{"formula": "BaMg3Ge3As2O13", "sg": "#2", "xc": "ML-r2SCAN + spin-orbit coupling", "spin-orbit-induced spin splitting in the conduction band [meV]": 0.0}
{"formula": "MgZnIn2Cl6", "sg": "#225", "xc": "ML-r2SCAN + spin-orbit coupling", "spin-orbit-induced spin splitting in the conduction band [meV]": 0.0}
{"formula": "Na3Li2Np2SbN2O12", "sg": "#14", "xc": "ML-r2SCAN + spin-orbit coupling", "spin-orbit-induced spin splitting in the conduction band [meV]": 0.0}
{"formula": "CsTaSeS2", "sg": "#36", "xc": "ML-r2SCAN + spin-orbit coupling", "spin-orbit-induced spin splitting in the conduction band [meV]": 8.7}
{"formula": "CaLa2O4", "sg": "#226", "xc": "ML-r2SCAN + spin-orbit coupling", "spin-orbit-induced spin splitting in the conduction band [meV]": 0.0}
{"formula": "NaSrScF6", "sg": "#102", "xc": "ML-r2SCAN + spin-orbit coupling", "spin-orbit-induced spin splitting in the conduction band [meV]": 0.1}
{"formula": "BrSbF4", "sg": "#109", "xc": "ML-r2SCAN + spin-orbit coupling", "spin-orbit-induced spin splitting in the conduction band [meV]": 0.0}
{"formula": "N10H9BrO3", "sg": "#4", "xc": "ML-r2SCAN + spin-orbit coupling", "spin-orbit-induced spin splitting in the conduction band [meV]": 0.1}
{"formula": "SrBi2O4", "sg": "#40", "xc": "ML-r2SCAN + spin-orbit coupling", "spin-orbit-induced spin splitting in the conduction band [meV]": 54.4}
{"formula": "S6H3KN8O9", "sg": "#2", "xc": "ML-r2SCAN + spin-orbit coupling", "spin-orbit-induced spin splitting in the conduction band [meV]": 0.0}
{"formula": "ZnSc5GaAl4O16", "sg": "#62", "xc": "ML-r2SCAN + spin-orbit coupling", "spin-orbit-induced spin splitting in the conduction band [meV]": 0.0}
{"formula": "Bi2Se2S", "sg": "#71", "xc": "ML-r2SCAN + spin-orbit coupling", "spin-orbit-induced spin splitting in the conduction band [meV]": 0.0}